- RbNaPrTaO5 [P4/nmm], at 300 K: ML-DFT (r2SCAN) phonon frequency below which 90% of the heat is carried 278 1/cm
- PbCr2O4 [Pm], at 300 K: ML-r2SCAN+U phonon frequency below which 90% of the heat is carried 356 1/cm
- trigonal Sn4AgScSe3S3 [P-3], at 300 K: ML-r2SCAN+rVV10 phonon frequency below which 90% of the heat is carried 131 1/cm
- RuS2 [Pa-3], at 300 K: ML-DFT (r2SCAN) phonon frequency below which 90% of the heat is carried 230 1/cm
- cubic NiHfGe [F-43m], at 300 K: ML-DFT (r2SCAN) phonon frequency below which 90% of the heat is carried 147 1/cm
- monoclinic Sc2SrSi3O10 [P2_1/m], at 300 K: ML-DFT (r2SCAN) phonon frequency below which 90% of the heat is carried 224 1/cm
- triclinic Bi2Ba3As3C3S17 [P-1], at 300 K: ML-r2SCAN+rVV10 phonon frequency below which 90% of the heat is carried 74 1/cm
- rhombohedral Mo3SnP2O13 [R-3], at 300 K: ML-r2SCAN+U phonon frequency below which 90% of the heat is carried 303 1/cm
- orthorhombic HgCaBaSb2 [Cmc2_1], at 300 K: ML-r2SCAN+rVV10 phonon frequency below which 90% of the heat is carried 88 1/cm
- C6H14ClNO [P21], at 300 K: ML-DFT (r2SCAN) phonon frequency below which 90% of the heat is carried 132 1/cm
- tetragonal RuNa2F6 [P4_2/mnm], at 300 K: ML-DFT (r2SCAN) phonon frequency below which 90% of the heat is carried 166 1/cm
- monoclinic SnTh4Y2Se12 [C2/m], at 300 K: ML-DFT (r2SCAN) phonon frequency below which 90% of the heat is carried 89 1/cm
- orthorhombic DyYO3 [Pnma], at 300 K: ML-DFT (r2SCAN) phonon frequency below which 90% of the heat is carried 363 1/cm
- monoclinic V2LuK3O8 [P2_1/m], at 300 K: ML-DFT (r2SCAN) phonon frequency below which 90% of the heat is carried 287 1/cm
- orthorhombic SnCrAgSe4 [Imma], at 300 K: ML-DFT (r2SCAN) phonon frequency below which 90% of the heat is carried 92 1/cm
- Te2SeO7 [Pmn21], at 300 K: ML-r2SCAN+rVV10 phonon frequency below which 90% of the heat is carried 203 1/cm
- LiCrW2O8 [C2/c], at 300 K: ML-r2SCAN+U phonon frequency below which 90% of the heat is carried 238 1/cm
- monoclinic ScMg2AgS4 [Cm], at 300 K: ML-DFT (r2SCAN) phonon frequency below which 90% of the heat is carried 239 1/cm
- orthorhombic Ba6FeC2N7 [P2_12_12], at 300 K: ML-DFT (r2SCAN) phonon frequency below which 90% of the heat is carried 114 1/cm
- monoclinic InNa3O3 [P2_1/c], at 300 K: ML-r2SCAN+rVV10 phonon frequency below which 90% of the heat is carried 164 1/cm
- AgInO(SeO4) [C2/c], at 300 K: ML-DFT (r2SCAN) phonon frequency below which 90% of the heat is carried 279 1/cm
- monoclinic Rb2ScO3H [P2], at 300 K: ML-DFT (r2SCAN) phonon frequency below which 90% of the heat is carried 265 1/cm
- monoclinic VNaS3 [P2_1/c], at 300 K: ML-r2SCAN+rVV10 phonon frequency below which 90% of the heat is carried 191 1/cm
- cubic BiNaSe2 [Fd-3m], at 300 K: ML-r2SCAN+rVV10 phonon frequency below which 90% of the heat is carried 104 1/cm